1. In₂Sr₃O₅Cl₂ in P1: ML-r²SCAN+rVV10 hole mass 1.50 m_e
2. Ca₂Si in Pnma, Sr substituting for Ca, in the growth limit that most favours this defect: ML-r²SCAN with HSE06 band edges (remark: further charges may be stable) formation energy with Fermi level in mid gap 0.10 eV
3. Zr₅Ge₃ contact on zinc oxide (000-1): ML-r²SCAN interface energy -2.82 J/m²
4. Mo₂FeO₇F in P2/c: ML-HSE estimated band gap 3.46 eV